{"compound": "Cs3In2Bi3", "space_group": "Cmcm", "method": "ML-r2SCAN+rVV10", "resistivity times mean free path [×10⁻¹⁶ Ω m²]": 705}
{"compound": "GaRhF6", "space_group": "R-3", "system": "300 K", "method": "ML-r2SCAN+U", "lattice thermal conductivity [W/(m K)]": 17.3}
{"compound": "La3TbO6", "space_group": "R-3", "method": "ML-r2SCAN shifted to the HSE06 gap", "remark": "4f levels left out", "estimated onset above band gap [eV]": 0.223}
{"compound": "CdAu2(SO4)4", "space_group": "C2/m", "method": "ML-r2SCAN shifted to the HSE06 gap", "birefringence at 589 nm": 0.38}
{"compound": "Ir2SIn", "space_group": "I4/mmm", "method": "ML-DFT (r2SCAN)", "resistivity times mean free path along worst axis [×10⁻¹⁶ Ω m²]": 34.7}
{"compound": "Ra3Mg6Sb2As12", "space_group": "P-3m1", "method": "ML-r2SCAN+rVV10 shifted to the HSE06 gap", "refractive index at 589 nm": 3.74}
{"compound": "TcIn", "space_group": "I4/mmm", "method": "ML-r2SCAN+rVV10", "magnetic moment [μB/atom]": 0.000}
{"compound": "Ca3Mg3W2N8", "space_group": "P2/c", "method": "ML-r2SCAN shifted to the HSE06 gap", "refractive index at 589 nm": 2.40}
{"compound": "Li3CoSnH12Pt4", "space_group": "P4/nmm", "method": "ML-DFT (r2SCAN)", "cohesive energy [eV/atom]": 3.24}
{"compound": "Mn6Cu6NiPd3Pt3", "space_group": "F-43m", "method": "ML-DFT (r2SCAN)", "formation energy with spin-orbit coupling [eV/atom]": -0.30}
{"compound": "copper cadmium germanium sulfide", "space_group": "Pmn21", "method": "ML-HSEsol", "density [g/cm³]": 4.68}
{"compound": "Ga2Nb3HS6", "space_group": "P-3c1", "method": "ML-DFT (r2SCAN)", "cohesive energy [eV/atom]": 4.77}